Approximate values from a learned model (not first-principles results).

compound; symmetry; functional; result
orthorhombic Lu2Fe16CN3; Aea2; ML-r2SCAN meta-GGA; shear modulus 85 GPa
hexagonal Cs3Fe2Cl9(21-30) slab; P63/mmc; ML-RPBE; CO adsorption energy using the revised PBE functional of Hammer, Hansen and Nørskov 0.1 eV